Properties predicted by machine learning for possibly hypothetical materials.

We ran ML-GGA-PBEsol on AcGe (Cmcm) and found that its shear modulus is 31.2 GPa.